Machine-learning estimates, not calculations

estimated HSE06 predicts that an extra Mn atom between lattice sites adjacent to the C-on-Hf substitution in monoclinic HfO2 (remark: shallow levels aren't counted) has a E_C − ε(-2/-3) of 1.18 eV. ML-predicted HSE06 predicts that a Sn substitutional complexed with vanadium at an interstitial site in Si (elemental silicon) (remark: shallow levels aren't counted) has an ε(+/0) − E$_{v}$ of 1.02 eV. ML-estimated r2SCAN gives interstitial Br carrying total charge +3 in BN [P63/mmc] (hexagonal) a migration barrier of 0.68 eV. estimated HSE06 predicts that substitutional Al on the Zr sublattice next to As substituting for Zr in Hf0.5Zr0.5O2 in hafnia's polar orthorhombic form, with Hf and Zr in alternate (001) planes has a neutral-state association energy of 3.25 eV. ML-estimated HSE06 predicts that Be on Si's site next to Sc on Si's site in α-quartz SiO2 (remark: shallow levels aren't counted) has a thermodynamic charge transition level (-2/-3) from the valence band of 4.81 eV. ML-predicted DFT (r2SCAN) gives diffusion of interstitial vanadium in zinc blende GaSb (+3 charge state) a migration barrier of 1.22 eV. estimated HSE06 predicts that a complex of Nb at an Al site and Si at an Al site in zinc-blende AlAs (remark: shallow levels aren't counted) has a +1/0 thermodynamic level (from VBM) of 1.81 eV. surrogate r2SCAN gives Ni(i) in charge state +1 in Y2O3 (bixbyite) a migration barrier of 0.88 eV. ML-estimated HSE06 gives a single F atom replacing O next to the Fe_i defect in wurtzite BeO [P63mc] (remark: shallow levels aren't counted) a +1/0 level relative to the VBM of 7.1 eV. estimated r2SCAN predicts that vacancy-assisted Zr on Si sites (with V_Si) carrying total charge -1 in SiC [F-43m] (3C) has an activation energy for migration of 3.9 eV. surrogate HSE06 gives a single In atom replacing Zr and the Si_Zr substitutional defect on neighbouring sites in monoclinic ZrO2 (remark: shallow levels aren't counted) a +2/+1 thermodynamic level (from VBM) of 0.3 eV. ML-estimated r2SCAN gives Ga-site Mn with an adjacent Ga vacancy in charge state -4 in Ga2O3 (β-phase) a rate-limiting migration barrier of 2.05 eV. ML-estimated HSE06 predicts that the B_Al-Mn_Al complex in wurtzite AlN [P63mc] has a complex binding energy with E_F at the conduction band's bottom of 0.2 eV. estimated HSE06 predicts that the P_Te-Mn_i complex in ZnTe [F-43m] has an energy gain upon P_Te(-1) + Mn_i(+2) → P_Te–Mn_i(+1) of 1.07 eV. estimated HSE06 gives an oxygen atom occupying a zinc site next to a hydrogen atom at an interstitial site in wurtzite ZnO a binding energy evaluated at the valence band's top of 0.04 eV. ML-HSE06 predicts that a nearest-neighbor pair of zinc on the silicon site and carbon at an oxygen site in ZrSiO4 [I41/amd] has a neutral complex dissociation energy of 5.63 eV. estimated HSE06 gives a nearest-neighbor pair of O substituting for P and Ca replacing a Ga atom in zinc-blende GaP [F-43m] a pair binding energy for a Fermi level at the conduction band's bottom of 0.8 eV. estimated HSE06 gives the Mn_i defect immediately neighbouring Li at an interstitial site in diamond-cubic Ge a charge-neutral pair binding energy of 0.38 eV. ML-estimated HSE06 gives Hf on Ge's site next to La on Ge's site in α-quartz GeO2 [P3121] (remark: shallow levels aren't counted) a ε(+2/+1) referenced to the valence band edge of 0.41 eV. ML-predicted HSE06 gives a barium atom occupying a silicon site next to an extra, interstitial beryllium atom in β-Si3N4 (remark: shallow levels aren't counted) an energy of the 0/-2 transition above the valence band top of 4.92 eV. ML-estimated HSE06 gives the N-on-O substitution adjacent to Fe substituting for Si in hafnon (HfSiO4) a complex binding energy for total charge +4 of 2.79 eV. ML-HSE06 predicts that a complex of a vacant Ga site and a missing In atom in In0.5Ga0.5As, with In and Ga in alternate (001) planes (the real alloy is mostly random) has a binding energy for all-neutral constituents of 1.31 eV. estimated HSE06 hybrid DFT predicts that a pair made of Sn incorporated on the Al sublattice and an interstitial vanadium atom in corundum (Al2O3) has an E_bind ((Sn_Al–vanadium_i) (q = +1) from Sn_Al (q = 0) + vanadium_i (q = +1), isolated defects minus complex) of 1.07 eV. ML-estimated r2SCAN gives Na substituting B and migrating via a B vacancy in the -1 charge state in BAs (zinc-blende) a rate-limiting migration barrier of 3.67 eV.